Estimates, from a fitted model

# ML-estimated fundamental gap [electronvolts]; ML-estimated bulk modulus K [GPa]; ML-estimated coefficient of thermal conductivity [W/(m K)]
SrTa$_{2}$V$_{2}$S$_{11}$ = 0.70 37.1 1.39
BaMgSeO = 3.61 56 2.48
BaInAlO$_{4}$ [Pnma] = 3.87 102 2.71
Zn$_{0.9}$Mn$_{0.1}$Te = 2.29 47.9 3.98
Te$_{5.95}$Si$_{0.05}$Br$_{2}$O$_{11}$ = 3.35 38.2 1.38
Ru(IO3)2 [Pbca] = 1.74 34.5 2.99
Mn0.06Al0.94N = 5.04 207 31.8
BaNi$_{0.9}$Cu$_{0.1}$I$_{4}$O$_{12}$ = 2.74 37.5 1.26